These calculated values have been blurred a little, so none is exact

According to approximate HSE06, Ta on Hf's site next to Y on Hf's site in HfO2 (Pca21) has an acceptor ionization energy (0/−1) of 4.85 eV.